crystal  symmetry  theory  result
LuBO3  P-1  ML-r2SCAN0  electronic permittivity 3.1
Ba3SiS5  I4/mcm  ML-HSE06  electronic permittivity 4.8
HfTaVO6  P4_2nm  ML-r2SCAN+U and HSE06  electronic permittivity 4.7
InTiAsO6  P4_2nm  ML-r2SCAN  electronic permittivity by r2SCAN 5.1
NaGdTe4  P4/nbm  ML-r2SCAN  electronic permittivity by r2SCAN 11
Ba2InGa2AsSe5  P2_1/m  ML-r2SCAN  electronic permittivity by r2SCAN 7.0
LaHBr2  R3m  ML-HSE06  electronic permittivity 4.0
InTmO3  R-3c  ML-HSE06  electronic permittivity 3.9
Er3GaS6  Cmc2_1  ML-r2SCAN  electronic permittivity 6.0
MgBe3Al8S16  I-4  ML-r2SCAN  electronic permittivity by r2SCAN 4.9
SrHfS3  Pmc21  ML-r2SCAN  electronic permittivity by r2SCAN 7.1
Mg2ScNbO6  R3  ML-HSE06  electronic permittivity 3.9
Zn4BeS5  I-4  ML-r2SCAN  electronic permittivity 5.4
ZnCdGeS2O2  P3  ML-HSE06  electronic permittivity 4.3
Zn2SnON2  Cmc21  ML-r2SCAN  electronic permittivity 6.5
HfGe3O8  P2/m  ML-r2SCAN  electronic permittivity by r2SCAN 4.2
CdZn2Te2S  Cmc2_1  ML-r2SCAN  electronic permittivity by r2SCAN 7.0
Tb3FeGaS7  P6_3  ML-r2SCAN  electronic permittivity by r2SCAN 7.0
Sc3BiRu6Se6O27  P4_2/ncm  ML-r2SCAN  electronic permittivity by r2SCAN 6.6
CuWO4  P2/c  ML-PBEsol+U  electronic permittivity 6.6
NaLa2SbO6  R-3  ML-r2SCAN  electronic permittivity by r2SCAN 3.9
SrAlAsTe  R3m  ML-r2SCAN  electronic permittivity by r2SCAN 7.3
Pr3SbO7  Cmcm  ML-HSE06  electronic permittivity 4.0
TlGdSe2  Fd-3m  ML-r2SCAN  electronic permittivity by r2SCAN 8.0